- RbAsCl₆ [R3̄, rhombohedral]: ML-HSE06 electronic part of the relative permittivity (εel) 3.2
- Al₂SnS [I4̄2d, tetragonal]: ML-r2SCAN electronic part of the relative permittivity (εel) 11
- Sr₃MoO₆ [Cmc2₁, orthorhombic]: ML-r2SCAN electronic part of the relative permittivity (εel) 3.4
- KNa2Sb [Fm-3m]: ML-r2SCAN optical dielectric constant calculated with r2SCAN 6.8
- LiBaB₃O₆ [Cc, monoclinic]: ML-r2SCAN electronic part of the relative permittivity (εel) 2.6
- KMnGaC3N2 [Pmn21]: ML-HSE06 electronic part of the relative permittivity (εel) 4.1
- CuHg₂GaS₄ [C2/m, monoclinic]: ML-r2SCAN optical dielectric constant calculated with r2SCAN 10
- CsAlO2 [R32]: ML-r2SCAN optical dielectric constant calculated with r2SCAN 2.9
- ordered Ba₀.₈₇₅Sr₀.₁₂₅VOF₅ [P2₁/m, monoclinic]: ML-HSE06 electronic part of the relative permittivity (εel) 2.5
- Ca₂IrTaO₆ [P2₁/c, monoclinic]: ML-r2SCAN electronic part of the relative permittivity (εel) 5.9
- Mg₃Ge₃Mo₂Br₄N₈ [Cm, monoclinic]: ML-r2SCAN electronic part of the relative permittivity (εel) 5.7
- Sr₃Lu₂In₂O₉ [R32, rhombohedral]: ML-r2SCAN electronic part of the relative permittivity (εel) 3.8
- pyrochlore Sm₂Tc₂O₇: ML-HSE06 electronic part of the relative permittivity (εel) 5.3
- Rb₂TaTe₃ [P1̄, triclinic]: ML-HSE06 electronic part of the relative permittivity (εel) 4.7
- Mn₂FeO₃ [Cmcm, orthorhombic]: ML-r2SCAN electronic part of the relative permittivity (εel) 6.0
- RbLiPu2SiS6 [P4/nmm]: ML-r2SCAN and r2SCAN+rVV10 electronic part of the relative permittivity (εel) 5.2